Estimates for ideal, clean interfaces

ML-predicted r²SCAN+rVV10 predicts that Ti(0001) on Y-ended YB2(11−21) (aluminium diboride structure) (remark: this method has passed no lab check, and failed one on pairs that react) has an ideal work of separation (W_sep) of 2.6 J/m².
ML-predicted r²SCAN+rVV10 predicts that Pm-3m VTc(111) on Pm-3m YMg(110) has a separation work of 3.3 J/m².
ML-predicted r²SCAN+rVV10 gives hcp Er(0001)/orthorhombic RuSb2(010) (remark: this method failed a lab check: work of separation) a separation work of 2.8 J/m².
ML-predicted r²SCAN+rVV10 predicts that orthorhombic Cr3C2(001)/cubic NaCl(100) (remark: this method failed a lab check: work of separation) has a separation work of 0.5 J/m².